Surrogate-model predictions

P4/mmm PdHg(101) on Fm-3m HfC(100) / ML-predicted r2SCAN+rVV10 / interfacial work of separation 1.7 J m-2
LaZn₅(112̄1) [P6/mmm]/CrO₂(110) [P4₂/mnm] junction / ML-predicted r2SCAN+rVV10 / interfacial work of separation 2.35 J m-2
P4/nmm CuMnAs(100) on Fm-3m CoSi2(111) / ML-predicted r2SCAN+rVV10 / interfacial work of separation 2.95 J m-2
WSi₂(110) [I4/mmm]/MgAg(111) [Pm3̄m] junction / ML-predicted r2SCAN+rVV10 / interfacial work of separation 2.5 J m-2